Estimated by a model fitted to DFT

Calculations on Ti4O5(001) on top of monoclinic MoO2(010) with ML-estimated r2SCAN+rVV10 yield a work per unit area to separate the interface into two free surfaces of 2.1 J m⁻². With ML-estimated r2SCAN+rVV10, we obtain for PdTe(10-11) on top of ScTe(10-10) a work per unit area to separate the interface into two free surfaces of 0.9 J m⁻². With ML-estimated r2SCAN+rVV10, we obtain for MgPd(110) on top of ZrSi2(010) a work per unit area to separate the interface into two free surfaces of 2.7 J m⁻². Calculations on P42/mnm V8N(110) on P-4m2 CdZnTe2(112) [zincblende (110)] with ML-estimated r2SCAN+rVV10 (remark: this method failed a lab check: work of separation) yield a work per unit area to separate the interface into two free surfaces of 2.3 J m⁻². Calculations on Mg(0001) on top of Pd3Sn(111) with ML-estimated r2SCAN+rVV10 yield a work per unit area to separate the interface into two free surfaces of 2.4 J m⁻². Calculations on K2SiF6(111) on top of KAgO(101) with ML-estimated r2SCAN+rVV10 yield a work per unit area to separate the interface into two free surfaces of 0.2 J m⁻². With ML-estimated r2SCAN+rVV10, we obtain for FePt(101) on top of Li2CeN2(0001) (remark: this method failed a lab check: work of separation) a work per unit area to separate the interface into two free surfaces of 1.1 J m⁻². Calculations on Ir(111) on top of HoTl(111) with ML-estimated r2SCAN+rVV10 yield a work per unit area to separate the interface into two free surfaces of 3.7 J m⁻². With ML-estimated r2SCAN+rVV10, we obtain for Pd3Sn(111) on top of NbSb2(10-1) a work per unit area to separate the interface into two free surfaces of 1.7 J m⁻². Calculations on Pt(100) on top of Ir2P(100) with ML-estimated r2SCAN+rVV10 yield a work per unit area to separate the interface into two free surfaces of 5.3 J m⁻². Calculations on Ta(100) on top of SrCN2(01-12) with ML-estimated r2SCAN+rVV10 (remark: this method failed a lab check: work of separation) yield a work per unit area to separate the interface into two free surfaces of 1.2 J m⁻². With ML-estimated r2SCAN+rVV10, we obtain for Be(10-11) on top of TaP(103) a work per unit area to separate the interface into two free surfaces of 2.6 J m⁻². With ML-estimated r2SCAN+rVV10, we obtain for Pm-3n Nb3Sn(110) on Cmc21 Si2N2O(110) (remark: this method failed a lab check: work of separation) a work per unit area to separate the interface into two free surfaces of 2.7 J m⁻². With ML-estimated r2SCAN+rVV10, we obtain for NiCl2(0001) on top of 4H SiC(0001)B a work per unit area to separate the interface into two free surfaces of 0.5 J m⁻². With ML-estimated r2SCAN+rVV10, we obtain for R-3m Bi2Se3(0001) on I41/amd CaCrO4(101) a work per unit area to separate the interface into two free surfaces of 0.3 J m⁻². Calculations on the VN(110) (rock salt type)/Be(0001) interface with ML-estimated r2SCAN+rVV10 (remark: this method has passed no lab check, and failed one on pairs that react) yield a reversible work per unit area to separate the interface into two free surfaces of 3.1 J m⁻². Calculations on Co2B(110) on top of Sr2NI(10-14) with ML-estimated r2SCAN+rVV10 (remark: this method failed a lab check: work of separation) yield a work per unit area to separate the interface into two free surfaces of 1.4 J m⁻². With ML-estimated r2SCAN+rVV10, we obtain for YPd3(110) on top of TaAs(001) a work per unit area to separate the interface into two free surfaces of 4 J m⁻². Calculations on HfGe2(010) on top of YAg(100) with ML-estimated r2SCAN+rVV10 yield a work per unit area to separate the interface into two free surfaces of 3.6 J m⁻². Calculations on Pd(110) on top of BiOI(001) with ML-estimated r2SCAN+rVV10 (remark: this method failed a lab check: work of separation) yield a work per unit area to separate the interface into two free surfaces of 1 J m⁻². With ML-estimated r2SCAN+rVV10, we obtain for W2C(010) on top of MgPd(110) a work per unit area to separate the interface into two free surfaces of 3.2 J m⁻². With ML-estimated r2SCAN+rVV10, we obtain for AuSn4(010) on top of Co2FeAl(100) a work per unit area to separate the interface into two free surfaces of 3.4 J m⁻². With ML-estimated r2SCAN+rVV10, we obtain for Pnma Cs2S(001) on Pm-3m ScF3(100) a work per unit area to separate the interface into two free surfaces of 0.4 J m⁻². Calculations on the Pd2Si(0001) (Fe2P type)/TiAl(101) interface with ML-estimated r2SCAN+rVV10 (remark: this method has passed no lab check, and failed one on pairs that react) yield a reversible work per unit area to separate the interface into two free surfaces of 3.3 J m⁻². Calculations on CuS(0001) on top of CaAg(001) with ML-estimated r2SCAN+rVV10 yield a work per unit area to separate the interface into two free surfaces of 2.2 J m⁻². Calculations on CoAl(110) on top of TaTe2(20-1) with ML-estimated r2SCAN+rVV10 yield a work per unit area to separate the interface into two free surfaces of 1.1 J m⁻². With ML-estimated r2SCAN+rVV10, we obtain for P21/c Pd7Se2(100) on Fm-3m Pd(100) a work per unit area to separate the interface into two free surfaces of 2.8 J m⁻². Calculations on Mo(110) on Mo5Si3(101) (W5Si3 structure) with ML-estimated r2SCAN+rVV10 (remark: this method has passed no lab check, and failed one on pairs that react) yield a reversible work per unit area to separate the interface into two free surfaces of 4.7 J m⁻². Calculations on Ni3S2(10-11) on top of MnO(100) with ML-estimated r2SCAN+rVV10 (remark: this method failed a lab check: work of separation) yield a work per unit area to separate the interface into two free surfaces of 0.9 J m⁻². With ML-estimated r2SCAN+rVV10, we obtain for the La2SiO5(100) (X1 oxyorthosilicate type)/Ir(111) interface (remark: this method failed a lab check: a work of adhesion's change between two substrates) a reversible work per unit area to separate the interface into two free surfaces of 1.1 J m⁻². Calculations on Ni(100) on top of NbPd3(001) with ML-estimated r2SCAN+rVV10 yield a work per unit area to separate the interface into two free surfaces of 5.2 J m⁻². Calculations on PtIn2(110) on top of Ag3Sn(001) with ML-estimated r2SCAN+rVV10 yield a work per unit area to separate the interface into two free surfaces of 1.6 J m⁻².